{"compound": "Mo3Nb on amorphous ZrO2", "method": "ML-r²SCAN", "remark": "a learned potential made the glass", "unrelaxed W_sep [J/m²]": 3.0}